Estimates from a network trained on simulations for real and hypothetical materials (not calculations).

ML-r²SCAN with HSE06 band edges run on AlGaSb2(110)/TiRe interface (remark: this method failed a lab check) finished: electron barrier = 0.4 eV
ML-r²SCAN with HSE06 band edges run on PtCoO2 on 3C-SiC(001) (remark: this method failed a lab check) finished: electron barrier = 0.3 eV
ML-r²SCAN with HSE06 band edges run on AlN(10-10)/WIr3 interface (remark: this method failed a lab check) finished: electron barrier = 3.0 eV
ML-r²SCAN with HSE06 band edges run on ReO3 on CdS(0001) (remark: this method failed a lab check) finished: electron barrier = 0.7 eV
ML-r²SCAN with HSE06 band edges run on GdSi2 on Ge(001) (remark: this method failed a lab check; 4f levels left out) finished: electron barrier = 0.4 eV
ML-r²SCAN with HSE06 band edges run on SiGe(001)/YZn interface (remark: this method failed a lab check) finished: electron barrier = 0.3 eV
ML-r²SCAN with HSE06 band edges run on AlN(000-1)/Mn3Si interface (remark: this method failed a lab check) finished: electron barrier = 2.4 eV
ML-r²SCAN with HSE06 band edges run on SiGe(001)/AgZn interface (remark: this method failed a lab check) finished: electron barrier = 0.8 eV
ML-r²SCAN with HSE06 band edges run on diamond(001)/LaRh3 interface (remark: this method failed a lab check) finished: electron barrier = 4.2 eV
ML-r²SCAN with HSE06 band edges run on Cd2SeTe(110)/AuSn interface (remark: this method failed a lab check) finished: electron barrier = 0.0 eV
ML-r²SCAN with HSE06 band edges run on 6H-SiC(0001)/MoIr interface (remark: this method failed a lab check) finished: electron barrier = 1.3 eV
ML-r²SCAN with HSE06 band edges run on GaAs(001)/Ti5Sn3 interface (remark: this method failed a lab check) finished: electron barrier = 0.6 eV
ML-r²SCAN with HSE06 band edges run on diamond(001)/Ir2Si interface (remark: this method failed a lab check) finished: electron barrier = 4.7 eV
ML-r²SCAN with HSE06 band edges run on AlN(10-10)/Pt2Si interface (remark: this method failed a lab check) finished: electron barrier = 2.6 eV
ML-r²SCAN with HSE06 band edges run on ZrCu5 on SiGe(110) (remark: this method failed a lab check) finished: electron barrier = 0.5 eV
ML-r²SCAN with HSE06 band edges run on GaAs(110)/Au5Sn interface (remark: this method failed a lab check) finished: electron barrier = 0.8 eV